Within ML-r2SCAN, CuHf2O5 (P1) is found to have a predicted band gap E_g of 0.80 eV.
The (100) surface of PbGeO4 (Cmmm) was studied in ML-r2SCAN, where its r2SCAN-calculated adsorption energy E_ads for CH3 equals -0.40 eV.
the YMn2P2 (110) surface (I4/mmm) was studied in ML-RPBE, where its E_ads of OH (RPBE) equals -1.28 eV.
Within ML-r2SCAN+rVV10, Cs3U3Mn9Cu3Te17 (Cmcm) is found to have a compression modulus of 29.4 GPa.
V4Sb8O21 (P312) was studied in ML-r2SCAN+rVV10, where its κ_L (avg., isotopically pure, 300 K, r2SCAN-BTE) equals 1.89 W/(m·K).
SiGe (001) with a PdPb2 overlayer was studied in ML-r2SCAN, where its interfacial energy equals 0.56 J/m^2.
Within ML-r2SCAN+rVV10, Rb2HgS2 (I4/mmm) (remark: without LO-TO splitting) is found to have a top zone-centre optical mode of 389 1/cm.
Within ML-r2SCAN, Hf4ZnSn (I422) is found to have a formation energy per atom of -0.28 eV per atom.